Calculated results with some random noise added

Calculations on Cr interstitial migration in zincblende boron arsenide in No. 216 (q = +1, unpaired electrons: 5) with approximate HSE06 yield a migration barrier in all three dimensions of 1.54 eV. Calculations on the Sn–vacancy pair moving on the Zr sublattice in monoclinic zirconium dioxide in No. 14 (q = -4) with approximate r²SCAN yield a ΔE_m ([0 0 1] direction) of 2.52 eV. With approximate r²SCAN, we obtain for B migration by the interstitial mechanism in CaF2 in Fm-3m (fluorite-type, charge +3) (remark: 1 of the search's elastic bands or relaxations gave no result, which could hide a lower path) a migration barrier in all three dimensions of 1.29 eV. Calculations on B interstitial migration in zircon-type ZrSiO₄ in No. 141 (q = -1) with approximate r²SCAN yield a migration barrier in all three dimensions of 1.77 eV. With approximate r²SCAN, we obtain for Mo interstitial migration in rutile titanium dioxide in No. 136 (q = +6) (remark: r2SCAN's barrier changed by +0.97 eV from the smaller supercell to the larger, so it may not be converged in the cell's size) a ΔE_m ([1 -1 0] direction) of 0.84 eV. With approximate r²SCAN, we obtain for Sn migration by the vacancy mechanism in GaSb in F-43m (zinc-blende, on Ga's site, paired with a vacancy of Ga, charge -2) a migration barrier in all three dimensions of 2.07 eV. With approximate HSE06, we obtain for K migration by the interstitial mechanism in GaN in P63mc (wurtzite, charge +1) a migration barrier within the (0 0 1) plane of 0.54 eV. With approximate HSE06, we obtain for Mg interstitial migration in bulk 2H-molybdenum disulphide in No. 194 (q = +2) a migration barrier within the (0 0 1) plane of 0.51 eV. Calculations on Si migration by the interstitial mechanism in InGaZnO4 in P2/m (ordered crystalline, charge +4) with approximate r²SCAN (remark: In r2SCAN a form with the displaced host atom further from the guest, or the host further rearranged, lies up to 0.4 eV below the lowest compact form) yield a ΔE_m ([0 1 0] direction) of 2.56 eV. Calculations on Ti migration by the vacancy mechanism in ZnO in P63mc (wurtzite, on Zn's site, paired with a vacancy of Zn, charge 0) with approximate HSE06 yield a migration barrier within the (0 0 1) plane of 1.4 eV. With approximate r²SCAN, we obtain for Ag migration by the interstitial mechanism in ZnTe in F-43m (zinc-blende, charge +1) a migration barrier in all three dimensions of 0.24 eV. Calculations on Pd interstitial migration in zincblende zinc selenide in No. 216 (q = 0) with approximate r²SCAN (remark: The lowest form's or the saddle's largest moves, in the smaller cell and then in HSE06, add up to over 0.8 Å, so HSE06's value is less sure) yield a migration barrier in all three dimensions of 0.23 eV. With approximate r²SCAN, we obtain for Ru interstitial migration in rutile tin dioxide in No. 136 (q = +2) (remark: At the highest saddle the closed shell isn't the lowest electronic state; If the spin changes on the way, to 2 unpaired electrons, the barrier in r2SCAN could be as low as 1.88 eV) a migration barrier in all three dimensions of 2.8 eV. With approximate r²SCAN, we obtain for He interstitial migration in rutile germania in No. 136 (q = 0) a ΔE_m ([0 0 1] direction) of 0.02 eV. With approximate r²SCAN, we obtain for S interstitial migration in β-silicon nitride in No. 176 (q = -2) a ΔE_m ([0 0 1] direction) of 0.57 eV. Calculations on Mn interstitial migration in bixbyite yttria in No. 206 (q = +3, unpaired electrons: 4) with approximate r²SCAN (remark: r2SCAN's barrier changed by -0.33 eV from the smaller supercell to the larger, so it may not be converged in the cell's size) yield a migration barrier in all three dimensions of 0.99 eV. With approximate r²SCAN, we obtain for Br interstitial migration in garnet YAG in No. 230 (q = -1) (remark: In r2SCAN a form with the displaced host atom further from the guest, or the host further rearranged, lies up to 0.9 eV below the lowest compact form) a migration barrier in all three dimensions of 1.1 eV. Calculations on Br interstitial migration in zincblende aluminum arsenide in No. 216 (q = +1) with approximate r²SCAN yield a migration barrier in all three dimensions of 1.45 eV. Calculations on the Hf–vacancy pair moving on the Y sublattice in rhombohedral yttrium oxyfluoride in No. 166 (q = -2) with approximate HSE06 yield a migration barrier within the (0 0 1) plane of 2.77 eV. With approximate HSE06, we obtain for H migration by the interstitial mechanism in La2O3 in P-3m1 (hexagonal, charge +1) a migration barrier within the (0 0 1) plane of 0.15 eV. With approximate HSE06, we obtain for S interstitial migration in hexagonal boron nitride in No. 194 (q = -2) a migration barrier within the (0 0 1) plane of 0.85 eV. With approximate r²SCAN, we obtain for As interstitial migration in diamond-cubic carbon in No. 227 (q = -1) (remark: The program warned of excitonic_instability at the lowest form or on the highest hop, so an electronic state may not be the lowest; At the highest saddle the closed shell isn't the lowest electronic state; If the spin changes on the way, to 2 unpaired electrons, the barrier in r2SCAN could be as low as 7.31 eV; If the spin changes on the way, to 2 unpaired electrons, the barrier in HSE06 could be as low as 7.57 eV) a migration barrier in all three dimensions of 8.23 eV. Calculations on Sb interstitial migration in β-gallium(III) oxide in No. 12 (q = +3) with approximate HSE06 yield a ΔE_m ([0 1 0] direction) of 0.82 eV. Calculations on He interstitial migration in zincblende cadmium telluride in No. 216 (q = 0) with approximate r²SCAN yield a migration barrier in all three dimensions of 0.77 eV. With approximate r²SCAN, we obtain for the Si–vacancy pair moving on the In sublattice in zincblende indium phosphide in No. 216 (q = -2) a migration barrier in all three dimensions of 2.62 eV. With approximate r²SCAN, we obtain for Au migration by the interstitial mechanism in SiO2 in P3221 (α-quartz, charge -1) a ΔE_m ([0 0 1] direction) of 0.55 eV. With approximate HSE06, we obtain for B interstitial migration in 4H-silicon carbide in No. 186 (q = +1) a migration barrier within the (0 0 1) plane of 0.61 eV. Calculations on the S–vacancy pair moving on the O sublattice in monoclinic hafnia in No. 14 (q = +2) with approximate HSE06 yield a migration barrier within the (1 0 0) plane of 2.26 eV.